Within ML-r²SCAN, the (331) surface of Tl2N6B (space group Fm-3m) is found to have a surface energy of 0.10 J m⁻².
The (103) surface plane of Ba2BiF2 (space group I4/mmm) was studied in ML-r²SCAN, where its surface energy equals 0.45 J m⁻².
Within ML-r²SCAN, the (112) surface plane of La5Ru2Sn (space group I4/mcm) is found to have a surface energy of 0.78 J m⁻².
Within ML-r²SCAN, the (1-21) surface plane of Ag5Au4Zn (space group P-1) is found to have a surface energy of 0.91 J m⁻².
Within ML-r²SCAN, the (11-20) surface plane of CaHfN2 (space group P63mc) is found to have a surface energy of 1.59 J m⁻².
Within ML-r²SCAN, the (001) surface plane of AgNbO3 (space group Cmcm) is found to have a surface energy of 0.79 J m⁻².
The (001) surface of K2Pd(NO3)4 (space group P21/c) was studied in ML-r²SCAN, where its surface energy equals 0.15 J m⁻².
Within ML-r²SCAN, the (1-10) surface plane of C20H14I2N4O2 (space group P-1) is found to have a surface energy of 0.05 J m⁻².